These calculated values have been blurred a little, so none is exact.

What does approximate r²SCAN give for the formation energy ΔEf per vacancy of diffusion of the Si_Mo-V_Mo complex in cubic molybdenum (Mo) (No. 229, bcc)? about 2.97 eV.
Method: approximate r2SCAN+rVV10 with HSE06 band edges; property: VBO (HfS2 relative to CdBr2); structure: CdBr2 on HfS2 (remark: this method failed a lab check: barrier for holes); value: about 1.34 eV.
Entry for As for Si in plane 4 (site 1, with 4 Si as neighbours) at a contact of amorphous Zr0.50Si0.50 on Si, sample 1: approximate r2SCAN (VASP, relaxed, k points: 4) energy change on segregation from the bulk = about -0.55 eV.
The approximate HSE06 functional places the binding energy (positive if bound) for neutral pair from neutral constituents for aluminum replacing yttrium complexed with calcium replacing yttrium (Al_Y–Ca_Y) in C-type yttrium oxide at 0.77 eV.
If approximate HSE06 is used for silver replacing zinc complexed with sodium replacing zinc (Ag_Zn–Na_Zn) in wurtzite zinc oxide (No. 186), the resulting (−/0) charge transition level below the CBM is 1.84 eV.
